Surrogate-model predictions

trigonal Ag2F(10-10) on a L21 Co2FeAl(111) substrate by ML-r2SCAN+rVV10 → work of separation W_sep 2.29 J m-2
cubic AcH2(110) on an orthorhombic LaYO3(001) substrate by ML-r2SCAN+rVV10 (remark: this method failed a lab check: work of separation) → work of separation W_sep 1.25 J m-2
C2/c CaGa4O7(110) on R3m Sb2TeSe2(0001) by ML-r2SCAN+rVV10 → work of separation W_sep 0.44 J m-2
hexagonal Pt2Si3(0001) on a trigonal Mg4Ta2O9(0001) substrate by ML-r2SCAN+rVV10 (remark: this method failed a lab check: work of separation) → work of separation W_sep 1 J m-2
fcc Rh(111) on a β-Mg2Si(110) substrate by ML-r2SCAN+rVV10 (remark: this method failed a lab check: work of separation) → work of separation W_sep 3.42 J m-2
Ga(010) in contact with TiSi2(001) (C54 structure) by ML-r2SCAN+rVV10 (remark: this method has passed no lab check, and failed one on pairs that react) → work of separation W_sep 2.12 J m-2
hexagonal Tm(0001) on a bcc Ra(100) substrate by ML-r2SCAN+rVV10 → work of separation W_sep 1.12 J m-2
hexagonal LiPd(0001) on a tetragonal RbAlF4(100) substrate by ML-r2SCAN+rVV10 (remark: this method failed a lab check: work of separation) → work of separation W_sep 0.7 J m-2